Formula, Symmetry, Case, Theory, Remark, Result
La4GeTi3, "Cmmm, No. 65", (201) surface, ML-RPBE, -, adsorption energy of atomic chlorine at the GGA-RPBE level -2.8 eV
Be2Zn3Si5Ag10Te20, "P1, No. 1", -, ML-r2SCAN+rVV10, -, B0 48 GPa
P6/mmm ThIr5(0001) on Fm-3m BaO(100), -, -, ML-r2SCAN+rVV10 with HSE06 band edges, this method failed a lab check, n-type Schottky barrier 0.7 eV
In18Cu5Os3Au10, "Immm, No. 71", -, ML-DFT (r2SCAN), -, plasma energy ħω_p (r2SCAN) 3.8 eV